Surrogate-model predictions

{"compound": "cubic NaF(100) on monoclinic In2Si2O7(010)", "method": "ML-estimated r2SCAN+rVV10", "W_sep [J m⁻²]": 0.9}
{"compound": "P6/mmm TaB2(10-11) on I-42d CdSnAs2(110)", "method": "ML-estimated r2SCAN+rVV10", "remark": "this method failed a lab check: work of separation", "W_sep [J m⁻²]": 1.4}
{"compound": "cubic YMg(100) on tetragonal ZrS(001)", "method": "ML-estimated r2SCAN+rVV10", "W_sep [J m⁻²]": 1.5}
{"compound": "cubic AlSb(110) on orthorhombic Rh2S3(010)", "method": "ML-estimated r2SCAN+rVV10", "W_sep [J m⁻²]": 1.7}
{"compound": "tetragonal AgAlTe2(110) on cubic Th3P4(110)", "method": "ML-estimated r2SCAN+rVV10", "W_sep [J m⁻²]": 1.1}
{"compound": "hexagonal Zr5Al3C(10-10) on orthorhombic PrScO3(100)", "method": "ML-estimated r2SCAN+rVV10", "remark": "this method failed a lab check: work of separation", "W_sep [J m⁻²]": 2}
{"compound": "cubic Al(111) on cubic LiCl(100)", "method": "ML-estimated r2SCAN+rVV10", "remark": "this method failed a lab check: work of separation", "W_sep [J m⁻²]": 0.3}
{"compound": "cubic NiAl(110) on orthorhombic Ag2BaSnS4(001)", "method": "ML-estimated r2SCAN+rVV10", "remark": "this method failed a lab check: work of separation", "W_sep [J m⁻²]": 1.1}
{"compound": "Nb(110)/Ti-terminated Ti5Si3(10−11) (Mn5Si3 structure)", "method": "ML-estimated r2SCAN+rVV10", "remark": "this method has passed no lab check, and failed one on pairs that react", "W_sep [J m⁻²]": 4}
{"compound": "I4/mmm TiAl3(101) on R-3c Ga2O3(01-12)", "method": "ML-estimated r2SCAN+rVV10", "remark": "this method failed a lab check: work of separation", "W_sep [J m⁻²]": 2.8}
{"compound": "Fm-3m DyH2(110) on P-62m TaN(10-11)", "method": "ML-estimated r2SCAN+rVV10", "W_sep [J m⁻²]": 2.2}
{"compound": "hexagonal SrCuAs(11-20) on hexagonal SrIn2P2(0001)", "method": "ML-estimated r2SCAN+rVV10", "W_sep [J m⁻²]": 1.7}